Output of a DFT surrogate for materials that may not exist

With ML-r2SCAN and HSE06, we obtain for ZnCdSi₄O₁₀ [P4/ncc] a reflectance below the gap of 0.0535.
Calculations on CrAg₃O₄Br [P4̄3m] with ML-r2SCAN meta-GGA yield a reflectance below the gap of 0.162.
Calculations on Ni2Pt3O8 [R-3m] with ML-r2SCAN meta-GGA yield a reflectance below the gap of 0.199.
With ML-HSE06 hybrid DFT, we obtain for CuCo₅LiTe₄Se₂ [Imm2] a reflectance below the gap of 0.289.
Calculations on SbOCl [Pnma] with ML-HSE06 hybrid DFT yield a reflectance below the gap of 0.135.
With ML-r2SCAN meta-GGA, we obtain for TaBiBa₂O₆ [Fm3̄m] a reflectance below the gap of 0.149.
With ML-r2SCAN and r2SCAN+rVV10, we obtain for CdIn2S4 [I-4] a reflectance below the gap of 0.161.
With ML-r2SCAN meta-GGA, we obtain for Zn₂MoO₇Zr [P2₁] a reflectance below the gap of 0.113.
With ML-HSE06 hybrid DFT, we obtain for V₆Ta₆P₂O₁₉ [Pm3̄m] a reflectance below the gap of 0.190.
With ML-r2SCAN and r2SCAN+rVV10, we obtain for LaHCl₂ [P6₃/mmc] a reflectance below the gap of 0.095.
Calculations on Mn₃TiGe₂S₉O₃₆ [P1] with ML-HSE06 hybrid DFT yield a reflectance below the gap of 0.071.
With ML-r2SCAN+rVV10 and HSE06, we obtain for V₂Ge₄S₁₃ [P1̄] a reflectance below the gap of 0.164.
With ML-r2SCAN meta-GGA, we obtain for CuPrKO₃ [C2/m] a reflectance below the gap of 0.142.
Calculations on NbTaO₅ [Pnma] with ML-r2SCAN meta-GGA yield a reflectance below the gap of 0.114.
With ML-r2SCAN meta-GGA, we obtain for Nd3H6ICl2O6 [P-3m1] a reflectance below the gap of 0.085.
Calculations on ScTaO4 [P2/c] with ML-r2SCAN meta-GGA yield a reflectance below the gap of 0.132.